Machine-learning estimates for real and hypothetical materials (not calculations).

Calculations on Y2MgZrO6 in P21/c with ML-HSE06 yield a high-frequency dielectric constant of 3.89. With ML-r2SCAN, we obtain for LiCoSi2 in Pnma a heat of formation of -0.25 eV per atom.